Estimates from a network trained on simulations (not simulated directly):

Task: estimate the ML-DFT (r2SCAN) result for a neutral Ca vacancy in Ca2PPtS10 (P-31m) (Ca-rich).
Answer: energy of formation 6.62 eV

Q: What does ML-DFT (r2SCAN) give for crystalline Ir3Mo on amorphous ZrO2 with 2 O/nm² between them (remark: a learned potential made the glass; this method failed a lab check)?
A: The effective work function is 4.85 eV.

Q: What does ML-r2SCAN+rVV10 give for GeS (C2/m) (remark: without LO-TO splitting)?
A: The highest Γ-point phonon frequency is 347 cm-1.

Q: What does ML-r2SCAN+rVV10 with HSE06 band edges give for a film of AgMg(110) on quartz-type GeO2(0001)?
A: The electron injection barrier is 0.31 eV.

Task: estimate the ML-r2SCAN+rVV10 with HSE06 band edges result for a silicon atom occupying an aluminum lattice site in K2LiAlAs2 (Cmce) (remark: further charges may be stable).
Answer: transition level ε(+/0) measured from the VBM 1.69 eV

Task: estimate the ML-DFT (r2SCAN) result for K2Ti2Si2O9 (Pbcn).
Answer: electron band mass 9.5 m_0

Task: estimate the ML-DFT (r2SCAN) result for crystalline Nb3HfC4 on amorphous SiO2 (remark: a learned potential made the glass).
Answer: unrelaxed work of separation 0.90 J/m^2

Task: estimate the ML-hybrid DFT (HSE06) result for the chlorine vacancy in GaPoCl (Pnnm) (remark: further charges may be stable).
Answer: transition level ε(0/−) measured from the VBM 1.32 eV

Q: What does ML-r2SCAN+rVV10 give for Y2O3(110) (Ia-3)/Ca3VN3(001) (Cmcm) (remark: this method failed a lab check)?
A: The ideal work of separation is 1.47 J/m^2.

Task: estimate the ML-DFT (r2SCAN) result for Sc2Ni3B5 (C2).
Answer: bulk modulus B 203 GPa

Task: estimate the ML-DFT (r2SCAN) result for the (1 1 -2) surface of Li2BaP2O7 (C2/c).
Answer: surface energy σ 0.57 J/m^2

Q: What does ML-hybrid DFT (HSE06) give for a nitrogen antisite on the silicon site in Si3N4 (P63/m) (remark: further charges may be stable)?
A: The transition level ε(+/0) measured from the VBM is 1.06 eV.

Task: estimate the ML-DFT (r2SCAN) result for ZnBeIn4S8 (F-43m).
Answer: effective mass of holes 1.22 m_0

Task: estimate the ML-r2SCANh result for Na7Ti12O28 (Pm).
Answer: static dielectric constant κ 31.0

Q: What does ML-DFT (r2SCAN) give for Sr4Ti5Ge4O22 (C2/m) (remark: without LO-TO splitting)?
A: The highest Γ-point phonon frequency is 886 cm-1.

Q: What does ML-DFT (r2SCAN) give for MnV2GaGe4As4 (F-43m)?
A: The Drude plasma frequency is 1.66 eV.

Q: What does ML-PBE0 give for Ca3Ge8SnF40 (Cm)?
A: The E_f is -2.82 eV atom⁻¹.

Q: What does ML-r2SCAN+rVV10 with HSE06 band edges give for NiAl(110)/ML SnSe (remark: this method failed a lab check)?
A: The electron injection barrier is 0.80 eV.

Q: What does ML-DFT (r2SCAN) give for the (2 0 1) surface of In5S7 (C2/m)?
A: The surface energy σ is 0.22 J/m^2.

Q: What does ML-HSE06 with spin-orbit coupling where it matters, averaged at 300 K, over all directions give for Zn5Se4Te (Pbam)?
A: The average effective mass of holes with the HSE06 hybrid functional is 0.58 m_0.

Q: What does ML-r2SCAN+rVV10 give for Hf-Al-La-O glass (cation ratio Hf:Al:La = 67:21:12) (remark: a learned potential made the glass)?
A: The tensile modulus is 137 GPa.

Q: What does ML-r2SCAN+rVV10 give for C7H3Cl2N (C2/m)?
A: The electron band mass is 4.4 m_0.

Q: What does ML-DFT (r2SCAN) give for Zn2LaSn (Fm-3m)?
A: The bulk modulus B is 63 GPa.

Task: estimate the ML-r2SCAN+rVV10 with HSE06 band edges result for a film of Co(0001) on PbO(001).
Answer: electron injection barrier 0.64 eV